Estimates, from a fitted model

For each compound: ML-estimated volume per atom [Å³]; ML-estimated thermal conductivity k [W/(m K)]; ML-estimated hardness [HV]; ML-estimated shear modulus [GPa]; ML-estimated θ_D [K]
ErFeIn is 20.4 7.3 390 39.5 247
Ba2Tl2Si5 is 25.3 14 320 29.8 263
orthorhombic DyCuMo1.96W0.04O8 (Pbca) is 15.25 2.0 500 30.1 326
RbYbZnS3 is 24.7 1.6 240 18.9 222
PC6BrO2F4 is 15.01 1.9 210 4.80 192
ScPd2Pt (Fm-3m) is 15.53 40 350 73 305
Tb3AlFeS7 is 20.5 1.3 430 32.3 294
Ba2O7Ta2 is 14.54 1.7 794 64 354
V2Ga2SiS6 is 19.14 2.3 440 32.4 325
Ca4Ce6ZrP13 is 22.8 1.7 564 42.4 323
KRhS2 is 20.1 4.5 320 38.3 330
SrPrI4 is 39.7 0.55 90 8.7 129
Li7In3Se8 is 23.2 2.1 170 15.9 238
Ca2AgGe3 is 22.5 5.6 390 37.5 301
TlSbP2O6 is 16.44 1.8 370 16.5 241
Na2Nb2Cu2O7F2 is 12.29 2.3 537 42.1 413
GdRu2Pb3O9 is 14.18 1.5 541 43.0 287
Ti0.95Te0.05Se2 is 21.9 3.1 140 22.9 229
Mn3As2H16O16 is 9.10 1.7 150 20.8 414
Mn3As2H24Se6N11.52O0.48 is 11.76 1.5 100 9.3 263
Ba2NaInB4O10 is 12.83 1.8 504 31.4 362
CaMo4C4H6O2 is 10.09 5.3 593 42.7 413
GaSnI6 is 41.8 0.56 90 6.1 110
FeNiF4 is 11.67 4.0 320 37.3 434